Approximate values from a learned model for materials that may not exist (not calculations).

K3Gd(PO4)2 in P21/m by ML-r²SCANh -> ε∞ 2.62
NdSeF in P-6m2 by ML-HSE -> ε∞ 5.83
CuAl3Sb2Te2 in Pmc21 by ML-r²SCAN -> high-frequency dielectric constant ε∞ (r2SCAN) 9.4
B4SbAsP2 in I-42d by ML-r²SCAN -> ε∞ 9.9
Au2B2TeSe3 in P21 by ML-HSE -> ε∞ 8.8
Ge3P2H6 in I213 by ML-r²SCAN -> high-frequency dielectric constant ε∞ (r2SCAN) 3.39
Lu20Zr9Cu3O48 in P1 by ML-r²SCAN+U and HSE06 -> ε∞ 4.33
Sr3V4As2O18 in R-3c by ML-HSE -> ε∞ 3.41
UO2(ClO3)2 in R3 by ML-r²SCAN -> ε∞ 3.02
YMgScSe4 in Imma by ML-r²SCAN and r²SCAN+rVV10 -> ε∞ 6.21
C5H11MnSO6 in Cc by ML-HSE -> ε∞ 2.48
Ba3Mg6BeZnTe11 in I-42d by ML-HSE06, on the structure from HSEsol -> high-frequency dielectric constant (HSE06) 5.97
GaBN2 in I-42d by ML-HSE -> ε∞ 5.01
åkermanite (Ca2MgSi2O7) by ML-r²SCAN -> high-frequency dielectric constant ε∞ (r2SCAN) 2.73
Sr2GaO3Cl in P4/nmm by ML-r²SCAN -> ε∞ 3.50
Na2Sr3AgO3F3 in R3m by ML-r²SCAN -> ε∞ 2.88
SnSbTeOF in C2/m by ML-HSE06+D3 -> ε∞ 10.2
Cu5O4F2 in Pnnm by ML-r²SCAN -> high-frequency dielectric constant ε∞ (r2SCAN) 5.37
Mg15V3Cu4Sn3S28 in P-1 by ML-HSE -> ε∞ 6.20
KIr2O3(OH) in R-3m by ML-r²SCAN -> ε∞ 6.56
Ti3N4 in Pnma by ML-HSE06, on the structure from r²SCAN+rVV10 -> high-frequency dielectric constant (HSE06) 11.3
Er2TiO5 in Pnma by ML-HSE -> ε∞ 3.93
Zn2NiB2O6 in P-3m1 by ML-r²SCAN -> ε∞ 3.65
Ra6ZrGeO10 in C2/c by ML-r²SCAN -> high-frequency dielectric constant ε∞ (r2SCAN) 4.01
Cr2W3O12 in R-3 by ML-HSE -> ε∞ 3.19
Ba2TlNbO6 in Fm-3m by ML-HSE -> ε∞ 4.71
RbLaSe2 in C2/m by ML-r²SCAN -> high-frequency dielectric constant ε∞ (r2SCAN) 4.77
Be5Zn5Se2S8 in I41/a by ML-r²SCAN and r²SCAN+rVV10 -> ε∞ 5.34
LaAl2AmO6 in Imm2 by ML-HSE -> ε∞ 4.24
BeI2 in P-3m1 by ML-r²SCAN+U+rVV10 and PBEsol+U -> ε∞ 4.43
CdTePb2S5 in Imm2 by ML-HSE -> ε∞ 9.1
La2MgCrO6 in C2/m by ML-HSE -> ε∞ 4.83